Machine-learning estimates, not calculations

Formula, Functional, Work of separation [J/m2]
tetragonal CoPt(100) on top of trigonal TiTe2(0001), ML-estimated r2SCAN+rVV10, 1.5